Estimates, from a fitted model

# ML-estimated band gap [electron volts]; ML-estimated volume per atom [Å³]; ML-estimated rigidity modulus [GPa]; ML-estimated thermal conductivity [W m⁻¹ K⁻¹]; ML-estimated polycrystalline bulk modulus [GPa]
Sr0.8Ba2.2P3ClO10 is 6.95 15.86 30.4 1.42 63
As₂W₂O₉ is 3.11 13.80 29.7 2.26 42.1
Ag₃Nb₂Rb₃O₈ is 3.11 18.94 13.9 0.89 42.0
Hg₂BaP₂ is 0.84 25.6 23.5 1.85 41.4
BiHgCsSe₃ is 1.41 32.7 10.6 0.300 19.5
TmB66 is 0.88 7.66 167 61 205
Ni₂Sc₀.₉₅In₀.₀₅SbO₆ is 3.05 10.75 89 6.5 190
CsLi2.55Na0.45S2 is 3.92 21.7 18.6 1.38 28.0
BaCaSrAs₂ is 1.62 33.2 20.8 1.34 34.4
Ag2MgGeS4 is 2.73 22.1 17.3 0.66 58
Zn₃S₀.₈Mo₀.₂O₆ is 4.22 12.29 31.3 2.11 85
Tl1.98Ca0.02Se3 is 1.16 28.3 8.8 0.449 22.1
Tl₂SeI₆ is 1.22 38.1 6.9 0.433 16.9
As₀.₇₄P₀.₂₆ is 0.23 21.5 24.4 6.2 33.7
Ti₂RbF₇ is 5.89 13.89 31.8 2.03 57
CoAl₂S₄ is 1.95 18.24 35.9 3.04 67
Ga₆Rb₂Si₃Se₁₄ is 2.69 26.5 16.6 0.87 28.8
Ba₀.₉₈Sr₀.₀₂RuO₃ is 0.27 13.64 48.5 1.70 128
FeN₂C₂O₂ (C2/m, monoclinic) is 3.44 12.90 20.8 3.92 45.0
Ta₂La₂P₂O₁₃ is 4.84 13.69 50 2.60 105
KFe(MoO4)2 is 2.23 16.38 18.5 2.67 31.0
KB₂.₉₂P₂Au₀.₀₈S₁₀ is 3.06 22.5 9.7 1.86 16.6
GaCuLa₃S₇ is 2.46 22.6 30.8 1.13 64
TaCoBiO₅ is 2.50 12.78 57 1.77 112
Bi₄Cl₀.₄H₀.₆I₃O₄ is 1.89 22.9 18.1 0.70 36.5
Al₀.₈₅Ga₀.₁₅As₀.₄Sb₀.₆ is 1.50 26.2 35.0 8.5 64
BiTeH is 0.49 23.9 12.9 1.69 26.6
Cu₂RbBF₂O₃ is 2.95 13.70 25.1 2.18 44.7
FeTe4Yb2 is 0.60 29.4 19.8 1.05 42.6
Br₀.₉₄Pt₀.₀₆ is 1.49 32.4 5.4 0.91 10.3
TbAs₀.₆Ge₀.₄Se is 0.97 24.2 36.8 1.38 68
Sn0.2Pb0.8S2 is 1.34 24.0 19.8 1.06 39.1